Estimated by a model fitted to DFT

{"formula": "I4/mmm La2BiO2(101) on P63/mmc Re(10-11)", "xc": "ML-r2SCAN+rVV10", "work of interfacial separation [J/m^2]": 2.22}